Surrogate-model predictions

## Cs$_2$TeCl$_6$(110)/Ba$_3$SiO$_5$(112)
estimated r2SCAN+rVV10 results
work of separation: 0.29 J/m²

## Pm-3m SrMg(110) on F-43m BN(110)
estimated r2SCAN+rVV10 results
remark: this method failed a lab check: work of separation
work of separation: 1.24 J/m²